Approximate values from a learned model for materials that may not exist

Calculations on nickel(II) metavanadate (P2₁/c) with ML-r²SCAN and HSE06 yield a high-frequency dielectric constant ε∞ of 6.37. With ML-HSE06, we obtain for antifluorite dilithium oxide a high-frequency dielectric constant ε∞ of 2.67. With ML-r2SCAN, we obtain for V4InGa3Se16 (Amm2) an electronic part of the relative permittivity at the r²SCAN level of 8.2. Calculations on CaMnGe2O6 (C2/c) with ML-r²SCAN+U and HSE06 yield a high-frequency dielectric constant ε∞ of 3.31. With ML-HSE06, we obtain for GaZnKGe₂O₆ (P31c) a high-frequency dielectric constant ε∞ of 2.89. Calculations on ThCaGeO₅ (C2/c) with ML-HSE06 yield a high-frequency dielectric constant ε∞ of 3.31. Calculations on NiMgO₂ (I4₁/amd) with ML-HSE06 yield a high-frequency dielectric constant ε∞ of 3.95. Calculations on Ga₂BiCaO₆ (R3) with ML-r²SCANh yield a high-frequency dielectric constant ε∞ of 4.86. Calculations on LuLiP₂O₇ (P2₁) with ML-HSE06 yield a high-frequency dielectric constant ε∞ of 2.49. With ML-r²SCAN and r²SCAN+rVV10, we obtain for germanium(II) sulfide (P2₁/m) a high-frequency dielectric constant ε∞ of 14.5. Calculations on Li₂SeO₃ (P2₁/c) with ML-HSE06 yield a high-frequency dielectric constant ε∞ of 2.85. Calculations on SnTi₃O₈ (I4̄2m) with ML-r2SCAN yield an electronic part of the relative permittivity at the r²SCAN level of 5.89. Calculations on M'-gadolinium orthotantalate with ML-HSE06 yield a high-frequency dielectric constant ε∞ of 4.14. With ML-HSE06, on the structure from r²SCAN, we obtain for Gd2CdHfO6 (Ibca) a high-frequency dielectric constant ε∞ of 3.90. Calculations on Ni6OF10 (P-31m) with ML-r²SCAN+U and HSE06 yield a high-frequency dielectric constant ε∞ of 2.57. With ML-HSE06, we obtain for caesium hexafluorogermanate (Fm3̄m) a high-frequency dielectric constant ε∞ of 1.99. With ML-HSE06, we obtain for Bi₄Zr₃Hf₃O₁₈ (P6₃/m) a high-frequency dielectric constant ε∞ of 4.87. Calculations on Rb2Hf3O6(O2) (Cmcm) with ML-HSE06 yield a high-frequency dielectric constant ε∞ of 2.99. With ML-r²SCAN+U and HSE06, we obtain for MoCa₂F₈ (C2/m) a high-frequency dielectric constant ε∞ of 2.30. Calculations on CuErSrS₃ (Cmcm) with ML-HSE06 yield a high-frequency dielectric constant ε∞ of 5.59. Calculations on GeLu₂Se₄ (Pnma) with ML-r2SCAN yield a high-frequency dielectric constant ε∞ of 8.2. Calculations on Mg2TeO (R3m) with ML-HSE06 yield a high-frequency dielectric constant ε∞ of 4.82. Calculations on KCuS2 (C2/c) with ML-r2SCAN yield an electronic part of the relative permittivity at the r²SCAN level of 5.80. Calculations on TcPb₄O₆ (R3̄c) with ML-r2SCAN yield an electronic part of the relative permittivity at the r²SCAN level of 6.97. Calculations on Ga₉Al₃Si₂O₂₂ (P2/m) with ML-r²SCANh yield a high-frequency dielectric constant ε∞ of 3.19. With ML-HSE06, we obtain for BaP (P6̄2m) a high-frequency dielectric constant ε∞ of 6.64. Calculations on BaMgO2 (Pnma) with ML-HSE06 yield a high-frequency dielectric constant ε∞ of 3.39. Calculations on LaGd₃O₆ (R3̄) with ML-r²SCAN and HSE06 yield a high-frequency dielectric constant ε∞ of 3.74. Calculations on Y4Al4O11 (P1) with ML-r2SCAN yield a high-frequency dielectric constant ε∞ of 4.66. With ML-HSE06, we obtain for Ga₃LaTe₄S₄ (I4/m) a high-frequency dielectric constant ε∞ of 8.5. Calculations on iron(III) titanate (C2/c) with ML-r²SCAN+U and HSE06 yield a high-frequency dielectric constant ε∞ of 5.84. With ML-r²SCAN+U and HSE06, we obtain for caesium manganese fluoride (Cmmm) a high-frequency dielectric constant ε∞ of 2.40.